Surrogate-model predictions

crystal	method	work of separation per unit area [J/m²]
Fm-3m gold(100)/I4/mmm diplatinum silicide (100)	ML-r2SCAN+rVV10	2.74